Machine-learning estimates, not calculations

Compound	Method	Remark	Work of separation [J/m²]
Cd(0001)/MoO2(−101) stack	estimated r2SCAN+rVV10	this method has passed no lab check, and failed one on pairs that react	0.6